Surrogate-model predictions

## PdSe2 (001) with a PdAs2 (110) overlayer
ML-r2SCAN+rVV10 results
remark: this method failed a lab check: work of separation
interfacial work of separation: 0.62 J/m²

## Sb2TeSe2 (0001) with an Al (110) overlayer
ML-r2SCAN+rVV10 results
remark: this method failed a lab check: work of separation
interfacial work of separation: 0.45 J/m²

## NbC (100) with a CuAu (101) overlayer
ML-r2SCAN+rVV10 results
interfacial work of separation: 2.05 J/m²

## ScS (100) with a NbIr (100) overlayer
ML-r2SCAN+rVV10 results
interfacial work of separation: 2.9 J/m²